Neither calculated nor measured, every value below is a machine-learned model's estimate of what the named method would find. Some random noise has been added.

In the ML-estimated DFT (r2SCAN) description of substitutional bismuth on the Si site at the buried interface of manganese monosilicide-covered SiGe(100) (remark: an idealized interface), the segregation energy (minimum dopant energy over interface sites minus its energy within the semiconductor) is -0.3 eV.
We consider one nitrogen atom in place of a host Si atom at the plane of contact between zirconium monogermanide (FeB type) and silicon(100) (remark: an idealized interface), for which the ML-estimated DFT (r2SCAN) minimum segregation energy (interface minus semiconductor interior, at the most favourable site) is -3.0 eV.
With exchange and correlation described by ML-estimated DFT (r2SCAN), the dopant segregation energy (best interface site relative to the semiconductor interior, negative if the interface is preferred) for an interstitial copper atom where amorphous Al2Hf2O7 meets silicon(100) (remark: an idealized interface; a learned potential made the glass) is 0.15 eV.
Note on an interface between nickel germanide and silicon(110) containing a single vanadium interstitial (remark: an idealized interface): best-site segregation energy (interface minus semiconductor interior) with ML-estimated DFT (r2SCAN) is about -2.38 eV.
For an interstitial molybdenum atom at the plane of contact between lanthanum and silicon(111) (remark: an idealized interface), the ML-estimated DFT (r2SCAN) bulk-to-interface transfer energy (dopant energy at the best interface site minus that in the semiconductor) is -2.3 eV.
In the ML-estimated DFT (r2SCAN) description of the Zn_i defect located at the SiGe(110)/V3Ge (relaxed from COD 1538974) boundary (remark: an idealized interface), the interfacial segregation energy is -1.7 eV.
Property: dopant segregation energy (positive if the dopant prefers the semiconductor interior to every interface site); system: one antimony atom in place of a host Si atom at the buried interface of chromium monogermanide-covered silicon(111) (remark: an idealized interface); ML-estimated DFT (r2SCAN) value: -0.8 eV.
For the dopant segregation energy of the antimony-on-Si substitution where amorphous Al2Mg2O5 meets silicon(100) (remark: an idealized interface; a learned potential made the glass), ML-estimated DFT (r2SCAN) yields -0.5 eV.
The value we adopt for the ML-estimated DFT (r2SCAN) segregation energy (minimum dopant energy over interface sites minus its energy within the semiconductor) of aluminum occupying one Si site at the buried interface of vanadium digermanide (CrSi2 type)-covered silicon(100) (remark: an idealized interface) is about -1.55 eV.
